Machine-learning estimates, not calculations

ordered Hf0.5Zr0.5O2 (Pc), Ca_Zr–Ge_Hf complex, ordered alloy structure by ML-predicted HSE → binding energy (positive if they attract) (Ca_Zr(-2) + Ge_Hf(0) → Ca_Zr–Ge_Hf(-2)) 0.35 eV
alpha-quartz SiO2 (P3221), Ge on Si's site next to interstitial Cu by ML-predicted HSE → binding energy (positive if they attract) (Ge_Si(0) + Cu_i(+1) → Ge_Si–Cu_i(+1)) 0.1 eV
monoclinic zirconium dioxide, Mn_Zr–Zn_Zr complex by estimated HSE → binding energy (positive if they attract) (Mn_Zr(+1) + Zn_Zr(+1) → Mn_Zr–Zn_Zr(+2)) 0.46 eV
ferroelectric orthorhombic hafnia, Ag_Hf–Vac_O complex by estimated HSE → binding energy (positive if they attract) (between neutral defects) 6.99 eV
β-gallium(III) oxide (C2/m), W_i migration, q = 0 by ML-estimated r²SCAN → migration barrier 1.29 eV
4H-silicon carbide (P63mc), Pd_Si–Si_C complex by estimated HSE → binding energy (positive if they attract) (Pd_Si(-1) + Si_C(0) → Pd_Si–Si_C(-1)) 0.77 eV
Si (Fd-3m), Mn migration by the vacancy mechanism, diamond-cubic, on Si's site, paired with a vacancy of Si, charge 0 by estimated r²SCAN → migration barrier 1.38 eV
theta-aluminum oxide, Ga_Al–Te_O complex by surrogate HSE (remark: shallow levels aren't counted) → transition level above valence band (+3/+2) 0.48 eV
alpha-beryllium oxide, F_O–N_i complex by surrogate HSE (remark: shallow levels aren't counted) → transition level above valence band (+2/+1) 1.76 eV